ML-r²SCAN with HSE06 band edges predicts that a Se antisite on the Al site (Se_Al) in orthorhombic AgAlSe2 (space group Pna2_1, No. 33) (in the growth that favours it most) (remark: further charges may be stable) has a ΔE_f(q = 0) with the Fermi energy at the VBM of 1.67 eV.
ML-r²SCAN+rVV10 shifted to the HSE06 gap gives monoclinic LaAuS2 (space group Pc, No. 7) a n_c(589 nm) of 2.76.
ML-r2SCAN meta-GGA predicts that tetragonal Ba3Gd2O7 (space group I4/mmm, No. 139) has a 650 nm reflectance of 35.6 %.
ML-r²SCAN+rVV10 with HSE06 band edges predicts that cubic ZnS(110) contacted by LuMg(110), coincidence cell 2 (remark: this method failed a lab check) has a p-type SBH of 2.54 eV.
ML-r2SCAN meta-GGA predicts that triclinic La2ScSbO7 (space group P1, No. 1) has a polaron effective mass m_p* (holes) of 6.2 m₀.
ML-r²SCAN+U gives orthorhombic LiFeF3 (space group Pnma, No. 62) a predicted smallest direct band-gap energy E_g,dir of 3.45 eV.
ML-r²SCAN+rVV10 shifted to the HSE06 gap predicts that MgSb2TeS4 (space group Imm2) has a refractive-index anisotropy at 589 nm of 1.02.
ML-r2SCAN meta-GGA gives K2CdGe2O4 (space group C2/m) an electron effective mass m_n* (density of states) of 1.27 m₀.